## AsCd2La2O2P [P4mm, no. 99]
ML-DFT (r2SCAN) results
electronic permittivity: 8.6

## Ag2ZnIn2S5 [C2221]
ML-DFT (r2SCAN) results
electronic permittivity by r2SCAN: 6.41

## Se3Zr [P21212, no. 18]
ML-DFT (r2SCAN) results
electronic permittivity by r2SCAN: 9.5

## α-B2BaO4
ML-DFT (r2SCAN) results
electronic permittivity: 2.62

## AlCoGaS4 [P4122, no. 91]
ML-DFT (r2SCAN) results
electronic permittivity by r2SCAN: 7.70

## F7InK2Mg [Cmc21, no. 36]
ML-hybrid DFT (HSE06) results
electronic permittivity: 1.99

## KF·Na2O [Pnma]
ML-hybrid DFT (HSE06) results
electronic permittivity: 2.30

## AuCuS [Cmcm, no. 63]
ML-hybrid DFT (HSE06) results
electronic permittivity: 7.93

## Bi2K4Mg [R-3m, no. 166]
ML-DFT (r2SCAN) results
electronic permittivity: 5.80

## Al3GaH12O12 [P212121, no. 19]
ML-hybrid DFT (HSE06) results
electronic permittivity: 2.54

## CaCr2AgBiPb2S8 [P-1]
ML-DFT (r2SCAN) results
electronic permittivity: 10.3

## Cs2O7U2 [C2/m, no. 12]
ML-hybrid DFT (HSE06) results
electronic permittivity: 3.43

## CaAcFeTiCl6 [P42/mmc]
ML-PBE0 results
electronic permittivity: 3.70

## O6PbSn2 [R-3m, no. 166]
ML-r²SCANh results
electronic permittivity: 4.46

## Ba2CoO6W [P21/c, no. 14]
ML-r²SCAN+U and HSE06 results
electronic permittivity: 4.50

## Li7Lu2O14V3 [R3m, no. 160]
ML-DFT (r2SCAN) results
electronic permittivity: 3.30